# Predictions of a model fitted to DFT (not calculations)

Crystal & Symmetry & Method & Result \\
\hline
GeC & P3m1 & ML-r²SCAN & orientation-averaged linear expansion coefficient α(300 K) 3.2 ppm/K \\
Ta$_{3}$Se$_{4}$ & P6$_{3}$/m, #176 & ML-r²SCAN & orientation-averaged linear expansion coefficient α(300 K) 8.7 ppm/K \\
Ti2FeMo2Pt2 & P422 & ML-r2SCAN, quasi-harmonic to first order & r²SCAN orientation-averaged coefficient of linear thermal expansion at 300 K 7.8 ppm/K \\
TiMnO3 & R3c & ML-r2SCAN, quasi-harmonic to first order & r²SCAN orientation-averaged coefficient of linear thermal expansion at 300 K 8.0 ppm/K \\